A fitted model's guesses for possibly hypothetical materials.

According to ML-r²SCAN+rVV10, the BiInS₂(011̄8) surface [R3̄m] has a work function of 4.2 eV.
According to ML-r²SCAN, the Bi₇Te₄Pd₁₂(101̄0) surface [P6₃/mmc] has a work function of 4.4 eV.
At the ML-r²SCAN level, the (11-2) surface of Li2MnPtO6 [C2] shows a work function of 6.3 eV.
According to ML-r²SCAN, the LiMg₂(110) surface [I4̄3m] has a work function of 3.6 eV.
At the ML-r²SCAN level, the Ni₁₃Bi₃(102) surface [I4/mmm] shows a work function of 4.3 eV.
At the ML-GGA-PBEsol level, the Sc₃GeB(110) surface [Pm3̄m] shows a work function of 2.5 eV.
At the ML-r²SCAN level, the Mg₂Zr₉Ti₃Cu₉Te(010) surface [Cm] shows a work function of 3.8 eV.
At the ML-r²SCAN level, the ZrRh₂Cd(100) surface [Fm3̄m] shows a work function of 3.8 eV.